Values estimated by a neural network for real and hypothetical materials (not simulated directly)

Within ML-r²SCAN+SOC, K4CaPa2BeSe4S4 (P-1, triclinic) is found to have a valence-band spin splitting Δv of 0.01 meV.